{"compound": "monoclinic calcium silver bismuth selenide (CaAgBiSe3)", "space_group": "P21/m, No. 11", "method": "ML-r2SCAN+rVV10", "formation energy from the elements [eV atom⁻¹]": -0.9}
{"compound": "amorphous La74Hf26 oxide", "method": "ML-r2SCAN+rVV10", "remark": "a learned potential made the glass", "Young's modulus of elasticity [GPa]": 90}
{"compound": "monoclinic titanium vanadium lead oxide (Ti4V2PbO14)", "space_group": "C2/c, No. 15", "method": "ML-r²SCAN", "shear modulus μ [GPa]": 56}
{"compound": "hexagonal Y3Hf4SbN4(20-21)", "space_group": "P63/mmc, No. 194", "method": "ML-r²SCAN", "work function [eV]": 3.3}
{"compound": "Fm-3m Cu(100) on top of R-3m SrZrN2(10-14)", "method": "ML-r2SCAN+rVV10", "remark": "this method failed a lab check", "ideal work of separation [J m⁻²]": 1.5}
{"compound": "InGaP2", "space_group": "I-42d", "system": "Ge on In's site", "method": "ML-r2SCAN with HSE06 band edges", "remark": "further charges may be stable", "(+/0) level relative to the valence band maximum [eV]": 1.8}
{"compound": "monoclinic ordered Ba0.5Sr0.5Re2O8", "space_group": "C2, No. 5", "method": "ML-r2SCAN+rVV10", "effective mass of electrons [m_0]": 8}
{"compound": "monoclinic potassium barium plutonium oxide (KBa2PuO6)", "space_group": "P21/c, No. 14", "method": "ML-r2SCAN+U", "formation energy from the elements [eV atom⁻¹]": -2.8}
{"compound": "interface of LaSc0.75Y0.25O3 with Ba0.5Sr0.5Sn0.75Ge0.25O3 (substrate: NaTa0.75Nb0.25O3(001))", "method": "an ML model of a dielectric-dependent hybrid with spin–orbit coupling", "remark": "this method failed a lab check", "electron barrier from LaSc0.75Y0.25O3 into Ba0.5Sr0.5Sn0.75Ge0.25O3 [eV]": -3.4}
{"compound": "a-Dy0.6Tm0.4O1.5/InP", "method": "ML-r2SCAN with hybrid band edges", "remark": "a learned potential made the glass; this method failed a lab check; 4f levels left out", "electron barrier from InP into Dy0.6Tm0.4O1.5 [eV]": 2.3}
{"compound": "hexagonal yttrium copper boride (YCuB3)", "space_group": "P63/mmc, No. 194", "method": "ML-r2SCAN+U", "formation energy from the elements [eV atom⁻¹]": -0.5}
{"compound": "Na2CaPdPtAu", "space_group": "Cmcm", "method": "ML-r2SCAN+rVV10", "formation energy from the elements [eV atom⁻¹]": -0.4}